compound & space group & method & absorption cross section per particle volume (C_abs/V) for a small sphere immersed in water, 400 to 700 nm [μm²/μm³] \\
\hline
Ti6VRh5 & Cmmm & ML-r2SCAN & 13.0 \\
Ni4Ir2Pt3 & C2/m & ML-r2SCAN & 10.5 \\
YTc2P2 & P4/nmm & ML-r2SCAN & 13.1 \\
La2Ga3Bi3 & Pmmm & ML-r²SCAN+rVV10 & 14.3 \\
Pt4Ag3In & I4/mmm & ML-r2SCAN & 19.2 \\
Ca2NiPdSi2 & P-4m2 & ML-r2SCAN & 28.5 \\
EuIr2C2 & Fddd & ML-r2SCAN & 12.0 \\
CaInFe16IrPd18Au3 & P4/mmm & ML-r2SCAN & 15.7 \\
Ti6Nb2GaRu3 & C2/c & ML-r2SCAN & 10.0 \\
Y2IrMg3Ge4 & P-4m2 & ML-r2SCAN & 16.0 \\
AgIn3Br & P21/m & ML-r²SCAN+rVV10 & 14.0 \\
Hf2IrSi4 & I4/mmm & ML-r2SCAN & 12.3 \\